Calculated results with some random noise added

- cubic GaAs, complex of N substituting for As and Ga occupying one As site at nearest-neighbour separation: approximate HSE06 (remark: at or just beyond a band edge in HSE06) transition level above valence band (+2/+1) -0.41 eV
- zinc-blende ZnS in F-43m, Cl on S's site next to Cl on S's site: approximate HSE06 fixed-charge binding energy (q = +2) -0.59 eV
- monoclinic ZrO2, complex of Ti at a site normally held by Zr and F at an interstitial site at nearest-neighbour separation: approximate HSE06 (remark: Ti_Zr–F_i can rearrange into a lower defect; F_i can rearrange into a lower defect) binding energy of the -2 complex 0.42 eV
- hexagonal La2O3, nearest-neighbor pair of a La vacancy and substitutional Sr on the La sublattice: approximate HSE06 (remark: the host may rearrange around Sr_La–v_La(-2); the host may rearrange around v_La(-1)) binding energy of the pair in charge state -2 -0.18 eV
- periclase (MgO), Ga_Mg substitutional defect adjacent to an empty O lattice site: approximate HSE06 binding energy (positive if they attract) (Ga_Mg(0) + v_O(0) → Ga_Mg–v_O(0)) 1.11 eV
- β-Si3N4, O on N's site next to a vacancy of N: approximate HSE06 (remark: the host may rearrange around O_N(0)) stabilization energy of the pair in O_N(0) + v_N(-1) → O_N–v_N(-1) 1.6 eV
- HfZrO4 in Pc, F on the O sublattice and Ga occupying one Hf site side by side, an ordered alloy: approximate HSE06 binding energy, neutral complex from neutral partners 5.01 eV
- monoclinic Ga2O3, complex of C in place of one O atom and Fe in place of one Ga atom: approximate HSE06 pair binding energy at total charge +1 0.79 eV
- InGaZnO4 in P2/m, Zn vacancy next to the V_Zn defect, an ordered alloy: approximate HSE06 (remark: v_Zn–v_Zn(0) can rearrange into a lower defect; v_Zn–v_Zn can rearrange into a lower defect; the host may rearrange around v_Zn(0)) binding energy in the neutral charge state 2.24 eV
- TaC in Fm-3m, C-site O with an adjacent C vacancy, rock-salt: approximate r2SCAN energy barrier for diffusion (excluding formation) (in all three dimensions) 3.47 eV
- ZnSe, C_i [0], zinc-blende, unpaired electrons: 2: approximate HSE06 (remark: If the spin changes on the way, to 0 unpaired electrons, the barrier in r2SCAN could be as low as 0.99 eV; If the spin changes on the way, to 0 unpaired electrons, the barrier in HSE06 could be as low as 0.88 eV; In r2SCAN, in the smaller cell, this record's own spin lies at only 0.86 eV at the highest saddle of the path with 0 unpaired electrons) diffusion barrier (in all three dimensions) 1.37 eV
- bixbyite Y2O3, first-neighbour pair formed by the Zr_Y substitutional defect and the O monovacancy: approximate HSE06 binding energy with pair and constituents neutral 0.46 eV
- 4H-SiC, P_Si-V_Si complex: approximate HSE06 (remark: P_Si–v_Si can rearrange into a lower defect; v_Si can rearrange into a lower defect) binding energy of the neutral pair 2.61 eV
- fcc Al, Mg substituting Al and migrating via a Al vacancy: approximate r2SCAN rate-limiting migration barrier (in all three dimensions) 0.64 eV
- α-Al2O3, C in place of one O atom paired with Cl in place of one O atom: approximate HSE06 (remark: C_O–Cl_O(+5) may not be converged; the host may rearrange around C_O–Cl_O(+5); C_O(+4) may not be converged) binding energy (attraction positive) for C_O(+4) + Cl_O(+1) → C_O–Cl_O(+5) -0.73 eV
- w-AlN, nearest-neighbor pair of a vacancy on the aluminum site and substitutional gallium on the aluminum sublattice: approximate HSE06 (remark: Ga_Al–v_Al can rearrange into a lower defect; v_Al can rearrange into a lower defect) stabilization energy of the pair in Ga_Al(0) + v_Al(0) → Ga_Al–v_Al(0) -0.08 eV
- monoclinic HfO2, nearest-neighbour pair of Ca substituting for Hf and substitutional In on the Hf site: approximate HSE06 (remark: the host may rearrange around Ca_Hf–In_Hf(-1); the host may rearrange around Ca_Hf(0)) binding energy (positive if they attract) (Ca_Hf(0) + In_Hf(-1) → Ca_Hf–In_Hf(-1)) 0.47 eV
- wurtzite GaN in P63mc, Fe on Ga's site next to P on N's site: approximate HSE06 neutral-state association energy 0.12 eV
- silicon, Bi atom occupying a Si site: approximate HSE06 position of the +1/0 level above the VBM 1.54 eV
- C, As_C-V_C pair in the -1 charge state, diamond-cubic: approximate HSE06 (remark: r2SCAN's barrier changed by -0.77 eV from the smaller supercell to the larger, so it may not be converged in the cell's size) energy barrier for diffusion (excluding formation) (in all three dimensions) 8.98 eV
- rutile SnO2 in P42/mnm, Al_Sn-Zn_Sn pair: approximate HSE06 (remark: the host may rearrange around Al_Sn–Zn_Sn(0); the host may rearrange around Al_Sn–Zn_Sn(-1)) ε(0/-1) referenced to the valence band edge 1.11 eV
- alpha-quartz SiO2 in P3221, substitutional zirconium on the silicon sublattice beside carbon at an oxygen site: approximate HSE06 (remark: the host may rearrange around C_O–Zr_Si(+1)) binding energy (positive if they attract) (C_O(+1) + Zr_Si(0) → C_O–Zr_Si(+1)) 1.09 eV
- α-quartz GeO2, single Si atom replacing Ge directly beside the Ge vacancy: approximate HSE06 (remark: Si_Ge–v_Ge(-4) may not be converged; Si_Ge–v_Ge can rearrange into a lower defect; v_Ge(-4) may not be converged; v_Ge can rearrange into a lower defect) energy released by the reaction Si_Ge(0) + v_Ge(-4) → Si_Ge–v_Ge(-4) -0.82 eV
- zinc-blende BAs, C on the As sublattice directly beside Si at a site normally held by B: approximate HSE06 binding energy (positive if they attract) (C_As(-1) + Si_B(+1) → C_As–Si_B(0)) 2.18 eV
- zinc-blende GaP, substitutional nitrogen on the phosphorus sublattice paired with oxygen substituting for phosphorus: approximate HSE06 energy released by the reaction N_P(0) + O_P(-1) → N_P–O_P(-1) 0.77 eV
- zinc-blende SiGe, nearest-neighbor pair of C at a Si site and As in place of one Si atom, an ordered alloy: approximate HSE06 (remark: As_Si–C_Si(+1) can rearrange into a lower defect; at or just beyond a band edge in HSE06) ε(+1/0) − E_V 1.3 eV
- zinc-blende CdTe, Cl on Te's site next to In on Cd's site: approximate HSE06 binding energy (positive if they attract) (Cl_Te(+1) + In_Cd(+1) + 2 e⁻ → Cl_Te–In_Cd(0)) 0.49 eV
- alpha-SnO in P4/nmm, Y at a site normally held by Sn paired with a single Ga atom replacing Sn at nearest-neighbour distance: approximate HSE06 binding energy (positive if they attract) (between neutral defects) 1.03 eV
- In2O3 in Ia-3, Au_i carrying total charge +3, bixbyite: approximate HSE06 hopping barrier for long-range diffusion (in all three dimensions) 1.7 eV
- 2H-MoS2, V_Mo-V_Mo pair: approximate HSE06 (remark: v_Mo–v_Mo can rearrange into a lower defect) charge-conserving binding energy for v_Mo(-1) + v_Mo(-1) → v_Mo–v_Mo(-2) 2.63 eV
- TiO2, substitutional Y on the Ti sublattice diffusing with a Ti vacancy in charge state -5, rutile: approximate r2SCAN (remark: The guest and the vacancy have formal charges of one sign, so they may repel, and be kept together only by the definition) migration barrier (along [0 0 1]) 2.41 eV
- zinc-blende ZnTe, Pd on interstitial sites in the 0 charge state: approximate HSE06 activation energy for migration (in all three dimensions) 0.21 eV